These calculated values have been blurred a little, so none is exact.

Estimated vacancy formation energy for Mn migration by the vacancy mechanism in Au (Fm-3m, fcc, on Au's site, paired with a vacancy of Au) (approximate DFT (r2SCAN)): about 0.5 eV.
Approximate r2SCAN+rVV10 with HSE06 band edges puts the CBM of Mo0.5W0.5S2 relative to WTeS for a MoxW1−xS2 (x = 0.5)/WTeS van der Waals heterostructure at about 0.52 eV.
The binding energy of the complex (Fermi level at the conduction band minimum, positive means attraction) for the Y_Zr–F_O complex in ordered Hf0.5Zr0.5O2 (No. 7, an ordered alloy), according to approximate hybrid DFT (HSE06), is about 0.09 eV.
Result for La on Hf's site next to Si on Hf's site in HfZrO4 (Pc, an ordered alloy) (remark: some electrons of La_Hf–Si_Hf(-3) may be the host's own; some electrons of Si_Hf(-2) may be the host's own), approximate DFT (r2SCAN) level, binding energy of the complex ((La_Hf-Si_Hf)^3- from La_Hf^1- + Si_Hf^2-, positive means attraction): 0.0 eV.
When P replacing N at the interface between AlN and the GaN(0001) substrate (2.85×10¹⁴ per cm²) is treated with approximate DFT (r2SCAN), the energy difference ΔE when replacing N in the fourth GaN atomic layer, measured from the main interface site is 0.07 eV.
Applied to the cubic Rb2SnCl6(100)/rhombohedral ScAlCO(01-12) interface, approximate r2SCAN+rVV10 with HSE06 band edges gives the CBM of Rb2SnCl6 relative to ScAlCO as about -1.25 eV.
The value we adopt for the approximate hybrid DFT (HSE06) 3D migration barrier of Cr interstitial migration in ZnSe (charge state +1, unpaired electrons: 5) is about 0.42 eV.
The segregation energy relative to bulk germanium that approximate DFT (r2SCAN) assigns to substitutional Te on Ge or Si sites at the Si0.5Ge0.5/Ge(001) interface (0.78×10¹⁴ per cm²) (remark: the alloy is an ordered stand-in) is about -0.16 eV.
For S on O's site next to Sn on Si's site in α-quartz SiO2 (P3221) (remark: S_O–Sn_Si(+3) may not be converged), the metastable transition level ε(3+/2+) measured down from the CBM at the approximate hybrid DFT (HSE06) level of theory is 6.70 eV.
For a system consisting of Sb substituting for Ge or Si at the Si0.5Ge0.5/Si(111) heterointerface (1.95×10¹⁴ per cm²) (remark: the alloy is an ordered stand-in), the approximate hybrid DFT (HSE06) energy of the substitutional solute in the first atomic layer on the Si side, relative to the primary interface site is about 0.0 eV.
Using approximate r2SCAN+rVV10 with HSE06 band edges, we find that the electron Schottky barrier for CuPd(110) on Li-ended LiAlO2(101) (γ-LiAlO2 structure) is 3.1 eV.
